Formula & Space group & Theory & c-axis refractive index at 589 nm \\
\hline
FrBa2Co2F9 & R3m, rhombohedral & ML-r2SCAN+U shifted to the HSE06 gap & 1.6 \\
BaLa4Zn5O12 & P4/m, tetragonal & ML-r2SCAN shifted to the HSE06 gap & 2.1 \\
Sr2Ge3O8 & R-3m, rhombohedral & ML-r2SCAN shifted to the HSE06 gap & 1.8 \\
RaIn4Se7 & C2/c, monoclinic & ML-r2SCAN shifted to the HSE06 gap & 2.8 \\
CaBiO(BO3) & Pnma, orthorhombic & ML-r2SCAN shifted to the HSE06 gap & 2.0 \\
CaScO(BO3) & Pnma, orthorhombic & ML-r2SCAN shifted to the HSE06 gap & 1.8 \\
LiGe2SiP3 & Pmc21 & ML-r2SCAN+rVV10 shifted to the HSE06 gap & 3.6 \\
Cs2Ag2NpS4 & C2/m, monoclinic & ML-r2SCAN+rVV10 shifted to the HSE06 gap & 2.5 \\
Li4Sc3RhO8 & R-3m, rhombohedral & ML-r2SCAN shifted to the HSE06 gap & 2.0 \\
Ca4Sb2O & I4/mmm & ML-r2SCAN shifted to the HSE06 gap & 3.2 \\
indium fluoride (InF3) & Pnma, orthorhombic & ML-r2SCAN+rVV10 shifted to the HSE06 gap & 1.5 \\
BaAl4Te7 & Pmn21 & ML-r2SCAN+rVV10 shifted to the HSE06 gap & 3.0 \\
Ba8HoTm7O20 & P-1 & ML-r2SCAN shifted to the HSE06 gap & 2.0 \\
CuW2O7 & P2/c, monoclinic & ML-r2SCAN shifted to the HSE06 gap & 2.2 \\
MgSnAsSb & I212121 & ML-r2SCAN+rVV10 shifted to the HSE06 gap & 4.1 \\
CaMn2Bi2 & P2_1/c, monoclinic & ML-r2SCAN+rVV10 shifted to the HSE06 gap & 4.0 \\
Li8Mg4Te3P2Se2 & P4/nmm & ML-r2SCAN shifted to the HSE06 gap & 2.6 \\
CoV2O6·2H2O & Pnma, orthorhombic & ML-r2SCAN shifted to the HSE06 gap & 2.1 \\
Ba2ZnBiSb & Cmc21 & ML-r2SCAN+rVV10 shifted to the HSE06 gap & 4.2 \\
LiCdSBr & P3m1, trigonal & ML-r2SCAN+rVV10 shifted to the HSE06 gap & 2.0 \\
manganese metastannate (MnSnO3) & I4/m, tetragonal & ML-r2SCAN+rVV10 shifted to the HSE06 gap & 2.0 \\
Cs7Ca3Br13 & I4/mcm, tetragonal & ML-r2SCAN+rVV10 shifted to the HSE06 gap & 1.7 \\
ordered Ba0.5Sr1.5AsF & Cm, monoclinic & ML-r2SCAN+rVV10 shifted to the HSE06 gap & 2.8 \\
La2SiAt2 & P-3m1 & ML-r2SCAN+rVV10 shifted to the HSE06 gap & 3.1 \\